crystal & space group & functional & interband ε2 (0.5 eV) \\
\hline
tetragonal Hf2BaP2 & I4/mmm & ML-r²SCAN & 18.4 \\
orthorhombic Ga5Pd2Mg & Immm & ML-r²SCAN & 72 \\
CaRu2Si2 & I4/mmm & ML-r²SCAN & 38.3 \\
YSc2Te4 & C2/m & ML-r2SCAN+rVV10 & 6.9 \\
tetragonal FeRhMgGe2 & I-4m2 & ML-r²SCAN & 44.6 \\
orthorhombic IrSrSb & Pnma & ML-r²SCAN & 56 \\
rhombohedral InNi8Cu6 & R-3 & ML-r²SCAN & 88 \\
rhombohedral Cr6Ti & R-3 & ML-r²SCAN & 29.6 \\
tetragonal SbGa5Sn & P4/mmm & ML-r²SCAN & 170 \\
Sc6MgRu5 & Immm & ML-r²SCAN & 76 \\
monoclinic Al7Cu4La3 & C2/m & ML-r²SCAN & 74 \\
Ba2CoIr & R3m & ML-r²SCAN & 25.4 \\
cubic RuZrIr2 & Fm-3m & ML-r²SCAN & 97 \\
monoclinic Ag4Li3Fe2 & C2/m & ML-r²SCAN & 72 \\
Ti8MnSn2 & Immm & ML-r²SCAN & 54 \\
Sr7In3O2 & I4/mmm & ML-r²SCAN & 16.5 \\
orthorhombic Fe13La4C4 & Cmmm & ML-r²SCAN & 59 \\
trigonal Cu6B3Rh2Au9 & P-31m & ML-r²SCAN & 95 \\
cubic IrMo24Si7 & Im-3 & ML-r²SCAN & 100 \\
hexagonal Al6Ni6La & P6/mmm & ML-r²SCAN & 85 \\
orthorhombic AuPt2Ca6 & Immm & ML-r²SCAN & 49 \\
monoclinic Ga7Mg3Ag2 & P2/m & ML-r²SCAN & 155 \\
V6RhAu & Pm-3 & ML-r²SCAN & 103 \\
tetragonal Ga2InCu5 & I4/mmm & ML-r²SCAN & 46 \\